Estimates from a network trained on simulations for possibly hypothetical materials (not calculations)

We ran an ML model of the study of a defect (r²SCAN, against HSE06's band edges) on interstitial H (H_i) in tetragonal ErO4V in I41/a, No. 88 (remark: further charges may be stable) and found that its defect formation energy at mid-gap under the most favorable growth conditions is 0.37 eV.
When interstitial C in C17H20Br2O in P21 (in the growth that favours it most) is calculated with ML-r²SCAN with HSE06 band edges (remark: further charges may be stable), the defect formation enthalpy with the Fermi energy at midgap is 3.04 eV.
When C replacing As (C_As) in orthorhombic AsBePSi in I212121, No. 24 (in the growth regime where the defect forms most readily) is calculated with ML-r²SCAN with HSE06 band edges (remark: further charges may be stable), the defect formation enthalpy with the Fermi energy at midgap is 1.67 eV.
We ran an ML model of the study of a defect (r²SCAN+rVV10, against HSE06's band edges) on interstitial H (H_i) in trigonal InSiTe3 in P-31m, No. 162 (remark: further charges may be stable) and found that its defect formation energy at mid-gap under the most favorable growth conditions is 1.37 eV.
When a native O interstitial (O_i) in hexagonal As2BeCs2O8Zn in P63/mmc, No. 194 (in the growth regime where the defect forms most readily) is calculated with ML-r²SCAN with HSE06 band edges (remark: further charges may be stable), the defect formation enthalpy with the Fermi energy at midgap is 2.79 eV.
When N replacing O (N_O) in triclinic Ba2BiO4 in P1, No. 1 (in the growth regime where the defect forms most readily) is calculated with ML-r²SCAN with HSE06 band edges (remark: further charges may be stable), the defect formation enthalpy with the Fermi energy at midgap is 3.87 eV.
When Co replacing As (Co_As) in monoclinic As2O5 in P21/m, No. 11 is calculated with an ML model of the study of a defect (r²SCAN+rVV10, against HSE06's band edges) (remark: further charges may be stable), the defect formation energy at mid-gap under the most favorable growth conditions is 2.43 eV.
We ran ML-r²SCAN+rVV10 with HSE06 band edges on interstitial Fe in SnGeS3 in P21/c (in the growth that favours it most) (remark: further charges may be stable) and found that its defect formation enthalpy with the Fermi energy at midgap is 1.45 eV.
We ran ML-r²SCAN with HSE06 band edges on V on Cr's site in SnCr2Se4 in P42/mnm (in the growth that favours it most) (remark: further charges may be stable) and found that its defect formation enthalpy with the Fermi energy at midgap is 0.30 eV.
When a vacant O site (Va_O) in monoclinic As2Ca2O7 in C2/c, No. 15 (in the growth regime where the defect forms most readily) is calculated with ML-r²SCAN with HSE06 band edges (remark: further charges may be stable), the defect formation enthalpy with the Fermi energy at midgap is 0.65 eV.
We ran an ML model of the study of a defect (r²SCAN+rVV10, against HSE06's band edges, with one trapped carrier's self-interaction removed) on Be on Te's site in Ba4SiTeSe in I212121 (remark: further charges may be stable) and found that its defect formation energy at mid-gap under the most favorable growth conditions is 2.37 eV.
We ran ML-r²SCAN+rVV10 with HSE06 band edges on Sn replacing P (Sn_P) in monoclinic P8Sr5 in C2/m, No. 12 (in the growth regime where the defect forms most readily) (remark: further charges may be stable) and found that its defect formation enthalpy with the Fermi energy at midgap is 0.65 eV.